Sr2LaRhO6 (space group Fm-3m) | ML-DFT-r2SCAN | plasma frequency: 1.57 eV
amorphous Hf46Ga37Sn17 oxide | ML-r2SCAN+rVV10 (remark: a learned potential made the glass) | density: 7.54 g/cm³
Li<sub>5</sub>Na<sub>5</sub>Ge<sub>2</sub>As<sub>6</sub> (space group P-1) | ML-r2SCANh (remark: without LO-TO splitting) | highest zone-center phonon: 387 cm-1
amorphous 51CaO–49ZrO<sub>2</sub> (mol%) | ML-r2SCAN+rVV10 (remark: a learned potential made the glass) | formation energy: -3.47 eV/atom
Ta<sub>3</sub>B<sub>2</sub>(100) on top of Ag<sub>2</sub>SeO<sub>4</sub>(001) | ML-r2SCAN+rVV10 with HSE06 band edges (remark: this method failed a lab check) | electron barrier: 0.21 eV
amorphous Si51B22Al16Ca11 oxynitride with 28% N | ML-r2SCAN+rVV10 (remark: a learned potential made the glass) | Young's modulus: 96 GPa
WC on InGaP2(001) | ML-DFT-r2SCAN | interface energy: 2.15 J/m²
Al<sub>2</sub>InNaTe<sub>4</sub> (space group Ima2) | ML-r2SCAN and r2SCAN+rVV10 | electronic permittivity: 8.0
Pnnm RuP2(010) on I41/a NbO2(100) | ML-r2SCAN+rVV10 with HSE06 band edges | valence offset (film less substrate): -0.16 eV
Zn<sub>3</sub>MgO<sub>4</sub> (space group I-42m) | ML-DFT-HSE06 | predicted band gap: 3.11 eV
PtCoCa<sub>4</sub> (space group C2/c) | ML-DFT-r2SCAN | plasma frequency: 2.12 eV
Na<sub>2</sub>B<sub>4</sub>N<sub>5</sub>H (space group Pnma) | ML-DFT-r2SCAN | mean lattice thermal conductivity with one isotope of each element at 300 K by the Boltzmann equation in r2SCAN: 4.7 W/(m K)
film of NbCo<sub>2</sub> on Si(111) | ML-DFT-r2SCAN | interface energy: -0.06 J/m²
monolayer PbI2 on ZrSiSe | ML-r2SCAN+rVV10 with HSE06 band edges (remark: this method failed a lab check) | electron barrier: 0.70 eV
Pd<sub>3</sub>Mn<sub>2</sub>Mg (space group Pmmm) | ML-DFT-r2SCAN | formation energy: -0.58 eV/atom
antimonene monolayer in contact with CoSi<sub>2</sub>(111) | ML-r2SCAN+rVV10 with HSE06 band edges (remark: this method failed a lab check) | electron barrier: 1.02 eV